Estimates, from a fitted model

Columns: ML-estimated polycrystalline bulk modulus [GPa]; ML-estimated mean atomic volume [Å³]; ML-estimated Debye temperature [K]; ML-estimated hardness [gigapascals]
NiBi₃Mn | 41, 24.3, 120, 1.7
CoGdO₃ | 180, 10.54, 463, 11
TiSeCl | 26, 22.4, 217, 2.3
Ca₁.₀₁Sn₁.₀₁Fe₀.₀₁Ge₀.₀₄₉Si₀.₉₃₁O₅ | 120, 12.20, 508, 6.6
HfCe₃O₈ | 200, 13.10, 439, 9
Bi₀.₂₈Ga₁.₇₂Te₃ | 30, 31.6, 182, 2.0
Fe₂Mn₄Si₃O₁₄ | 150, 10.61, 580, 11
Fe₂CaSe₃ | 39, 22.0, 218, 1.6
titanium(IV) nitride | 250, 9.56, 768, 18
V₂ZrCaO₈ | 100, 13.18, 452, 6.5
CeTe₁.₂₉₅S₀.₅₅₅ | 59, 28.6, 208, 2.1
Ca1.01Sn0.9898Pt0.0202Fe0.01Si0.98O5 | 120, 12.16, 510, 6.5
Sr4Co4SiO12 | 120, 12.48, 400, 9
ErPSe₄ | 35, 26.1, 193, 1.9
Te0.99S0.01 | 19, 34.1, 151, 0.71
Cr0.3Rh0.7B2 | 260, 8.68, 651, 16
PtCr₂N | 250, 11.38, 427, 8
Ir₀.₁Ni₀.₉ | 210, 11.32, 420, 2.1
cobaltic oxide | 240, 8.95, 619, 16
Co₂K₄Tl₂O₅ | 37, 20.2, 211, 2.1
ZrAsS | 110, 18.64, 387, 4.9
Ru0.97Pt0.03 | 320, 13.65, 534, 3.5
Ti₂AlC₀.₇₂N₀.₂₈ [P6₃/mmc] | 150, 13.59, 706, 5.6
SmK₃I₆ | 11, 45.1, 113, 0.49